A fitted model's guesses for possibly hypothetical materials

We ran an ML model of the study of a defect (r²SCAN, against HSE06's band edges, with one trapped carrier's self-interaction removed) on Mg at an interstitial site in BaGeO2S (No. 33) (remark: further charges may be stable) and found that its formation energy of the defect with the Fermi level at mid-gap, under growth conditions that favour it is 1.9 eV.
We ran an ML model of the study of a defect (r²SCAN, against HSE06's band edges, with one trapped carrier's self-interaction removed) on a Li dopant on a Cd site in CdO (No. 186) (remark: further charges may be stable) and found that its formation energy of the defect with the Fermi level at mid-gap, under growth conditions that favour it is 1.4 eV.
We ran ML-r²SCAN with HSE06 band edges on a Ca vacancy in In2CaSe4 (No. 70) (in the growth that favours it most) (remark: further charges may be stable) and found that its defect formation energy at mid-gap is 0.9 eV.
When a Ti dopant on a Cu site in AlInCu2Te4 (No. 82) is calculated with an ML model of the study of a defect (r²SCAN+rVV10, against HSE06's band edges) (remark: further charges may be stable), the formation energy of the defect with the Fermi level at mid-gap, under growth conditions that favour it is 1.9 eV.
We ran ML-r²SCAN with HSE06 band edges on Al on Mg's site in MgV2O6 (C2/m) (in the growth that favours it most) (remark: further charges may be stable) and found that its defect formation energy at mid-gap is 0.0 eV.
When an O dopant on a Sb site in Zn2Si2SbAs3 (No. 5) (in the growth that favours it most) is calculated with ML-r²SCAN with HSE06 band edges (remark: further charges may be stable), the defect formation energy at mid-gap is 2.4 eV.
We ran ML-r²SCAN with HSE06 band edges on a Cu antisite on the Al site in AlHg2CuTe4 (No. 121) (in the growth that favours it most) (remark: further charges may be stable) and found that its defect formation energy at mid-gap is 0.4 eV.
When a Ra antisite on the Sn site in SnRaO3 (No. 221) (in the growth that favours it most) is calculated with ML-r²SCAN with HSE06 band edges (remark: further charges may be stable), the defect formation energy at mid-gap is 6.1 eV.
When an I dopant on a Te site in Al2RbCsTe4 (No. 15) (in the growth that favours it most) is calculated with ML-r²SCAN with HSE06 band edges (remark: further charges may be stable), the defect formation energy at mid-gap is 0.9 eV.
We ran ML-r²SCAN with HSE06 band edges on a N dopant on a Te site in CoGeTe (No. 61) (in the growth that favours it most) (remark: further charges may be stable) and found that its defect formation energy at mid-gap is 4.8 eV.
We ran ML-r²SCAN+rVV10 with HSE06 band edges on a B vacancy in V2B3SbS12 (No. 173) (in the growth that favours it most) (remark: further charges may be stable) and found that its defect formation energy at mid-gap is 1.6 eV.
We ran ML-r²SCAN with HSE06 band edges on a Nb dopant on a Mo site in MoTiLi2O6 (No. 146) (in the growth that favours it most) (remark: further charges may be stable) and found that its defect formation energy at mid-gap is 1.4 eV.
When a C dopant on an As site in ordered GaAs0.875P0.125 (No. 216) (in the growth that favours it most) is calculated with ML-r²SCAN with HSE06 band edges (remark: further charges may be stable), the defect formation energy at mid-gap is 1.3 eV.
When a Sc vacancy in PtScP (No. 216) (in the growth that favours it most) is calculated with ML-r²SCAN+rVV10 with HSE06 band edges (remark: further charges may be stable), the defect formation energy at mid-gap is 1.0 eV.
We ran ML-r²SCAN with HSE06 band edges on a F dopant on an O site in WSrO4 (No. 88) (in the growth that favours it most) (remark: further charges may be stable) and found that its defect formation energy at mid-gap is 0.6 eV.
We ran ML-r²SCAN+rVV10 with HSE06 band edges on a Sb antisite on the Al site in ordered Ga0.5Al0.5Sb (No. 115) (in the growth that favours it most) (remark: further charges may be stable) and found that its defect formation energy at mid-gap is 1.4 eV.
We ran ML-r²SCAN with HSE06 band edges on Mn on Al's site in Al2Se3 (Cc) (in the growth that favours it most) (remark: further charges may be stable) and found that its defect formation energy at mid-gap is -0.2 eV.
We ran ML-r²SCAN with HSE06 band edges on an O self-interstitial in YB3O6 (No. 14) (in the growth that favours it most) (remark: further charges may be stable) and found that its defect formation energy at mid-gap is 2.1 eV.
When Pa on Cu's site in Cu2HfTe3 (C2/m) (in the growth that favours it most) is calculated with ML-r²SCAN with HSE06 band edges (remark: further charges may be stable), the defect formation energy at mid-gap is 2.5 eV.
We ran an ML model of the study of a defect (r²SCAN+rVV10, against HSE06's band edges) on H at an interstitial site in Cd4P2I3 (No. 205) (remark: further charges may be stable) and found that its formation energy of the defect with the Fermi level at mid-gap, under growth conditions that favour it is 1.2 eV.
We ran ML-r²SCAN+rVV10 with HSE06 band edges on a Br dopant on a Se site in Mg2P2Se6 (No. 148) (in the growth that favours it most) (remark: further charges may be stable) and found that its defect formation energy at mid-gap is 1.4 eV.
When Ta on Cu's site in CuTaO3 (R-3c) (in the growth that favours it most) is calculated with ML-r²SCAN with HSE06 band edges (remark: further charges may be stable), the defect formation energy at mid-gap is 3.0 eV.
When N vacancy in InScN2 (Pmc21) (in the growth that favours it most) is calculated with ML-r²SCAN with HSE06 band edges (remark: further charges may be stable), the defect formation energy at mid-gap is 1.0 eV.
We ran ML-r²SCAN with HSE06 band edges on a La dopant on a Ca site in Mg2Ca2GeSi (No. 99) (in the growth that favours it most) (remark: further charges may be stable) and found that its defect formation energy at mid-gap is 0.2 eV.
We ran ML-r²SCAN with HSE06 band edges on a Mo dopant on a Li site in Pb3Li14Rb2O14 (No. 71) (in the growth that favours it most) (remark: further charges may be stable) and found that its defect formation energy at mid-gap is 4.7 eV.
We ran an ML model of the study of a defect (r²SCAN, against HSE06's band edges, with one trapped carrier's self-interaction removed) on a S dopant on an O site in V2MgRb2Cs4O8Te (No. 164) (remark: further charges may be stable) and found that its formation energy of the defect with the Fermi level at mid-gap, under growth conditions that favour it is 1.0 eV.
We ran ML-r²SCAN with HSE06 band edges on O vacancy in CuZr12Sn3O32 (I-43m) (in the growth that favours it most) (remark: further charges may be stable) and found that its defect formation energy at mid-gap is 0.3 eV.
When a Cl dopant on an O site in NiSeO4 (No. 13) (in the growth that favours it most) is calculated with ML-r²SCAN with HSE06 band edges (remark: further charges may be stable), the defect formation energy at mid-gap is 3.1 eV.
We ran ML-r²SCAN+rVV10 with HSE06 band edges on interstitial H in Sb2Te2Se (R-3m) (in the growth that favours it most) (remark: further charges may be stable) and found that its defect formation energy at mid-gap is 1.7 eV.
When a N dopant on a S site in FePS (No. 14) (in the growth that favours it most) is calculated with ML-r²SCAN with HSE06 band edges (remark: further charges may be stable), the defect formation energy at mid-gap is 2.8 eV.
When a Zn self-interstitial in Zn6Se5S (No. 12) (in the growth that favours it most) is calculated with ML-r²SCAN with HSE06 band edges (remark: further charges may be stable), the defect formation energy at mid-gap is 0.9 eV.
When a Mg dopant on an In site in InAs (No. 216) (in the growth that favours it most) is calculated with ML-r²SCAN+rVV10 with HSE06 band edges (remark: further charges may be stable), the defect formation energy at mid-gap is 0.6 eV.